Neural-network predictions (not calculations)

BaZrS3 (Pnma), Ni on Zr's site by ML-HSE (remark: further charges may be stable) → transition level ε(+/0) measured from the VBM 0.27 eV
FrPt2S3 (R-3m, No. 166), S-site vacancy by ML-r2SCAN with HSE06 band edges (remark: further charges may be stable) → transition level ε(+/0) measured from the VBM 0.42 eV
LaAl3(BO3)4 (R32, No. 155), Al-on-B antisite defect by ML-r2SCAN with HSE06 band edges (remark: further charges may be stable) → transition level ε(+/0) measured from the VBM 1.22 eV
SnS2 (P63mc), interstitial H by ML-HSE (remark: further charges may be stable) → transition level ε(+/0) measured from the VBM 2.05 eV
GaGe8As (Imm2), As vacancy by ML-r2SCAN+rVV10 with HSE06 band edges (remark: further charges may be stable) → transition level ε(+/0) measured from the VBM 0.12 eV
H2HgSiS4 (Pmn2_1, No. 31), substitutional C on the Si site by ML-HSE (remark: further charges may be stable) → transition level ε(+/0) measured from the VBM 0.48 eV
Mn2SiO5 (I4_1/a, No. 88), Mn-site vacancy by ML-DD-RSH-CAM (remark: further charges may be stable) → transition level ε(+/0) measured from the VBM 1.41 eV
RbSbBrF3 (P-1, No. 2), Br interstitial by ML-r2SCAN with HSE06 band edges (remark: further charges may be stable) → transition level ε(+/0) measured from the VBM 1.55 eV
AgCaVO4 (Pnma, No. 62), substitutional Au on the Ca site by ML-DD-RSH-CAM (remark: further charges may be stable) → transition level ε(+/0) measured from the VBM 1.53 eV
AgGdO2 (R-3m, No. 166), Gd interstitial by ML-r2SCAN with HSE06 band edges (remark: further charges may be stable) → transition level ε(+/0) measured from the VBM 2.88 eV
MgZnSe2 (P-4m2), Cu on Mg's site by ML-HSE (remark: further charges may be stable) → transition level ε(+/0) measured from the VBM 0.01 eV
RaC2O2N2 (R3c, No. 161), substitutional S on the N site by ML-HSE (remark: further charges may be stable) → transition level ε(+/0) measured from the VBM 3.76 eV
Sr2ScGaS5 (Cmc2_1, No. 36), substitutional Cr on the Ga site by ML-r2SCAN with HSE06 band edges (remark: further charges may be stable) → transition level ε(+/0) measured from the VBM 0.85 eV
Zn2SnSiP4 (I-4, No. 82), Sn-on-Zn antisite defect by ML-DD-RSH-CAM (remark: further charges may be stable) → transition level ε(+/0) measured from the VBM 1.69 eV
InSbTe3 (Pnma, No. 62), Sb-site vacancy by ML-r2SCAN with HSE06 band edges (remark: further charges may be stable) → transition level ε(+/0) measured from the VBM 0.33 eV
MgZnO2 (P3m1, No. 156), O interstitial by ML-r2SCAN with HSE06 band edges (remark: further charges may be stable) → transition level ε(+/0) measured from the VBM 0.75 eV